Predictions of a model fitted to DFT for real and hypothetical materials

Crystal; Symmetry; Method; Remark; Result
a-Sn0.5Ho0.5O1.27N0.32/GaN; -; ML-r2SCAN with hybrid band edges; "a learned potential made the glass; this method failed a lab check; 4f levels left out"; conduction band offset ΔEc (positive if lower in GaN) -0.29 eV
NaPZn; No. 194; ML-HSE06; -; ε∞ 7.48
MgO4Sr3 (010) surface; No. 65; ML-r²SCAN; -; surface energy per unit area 0.55 J m⁻²
Cu7Ge16Li2Mg14Pd; No. 65; ML-r²SCAN; -; B0 72 GPa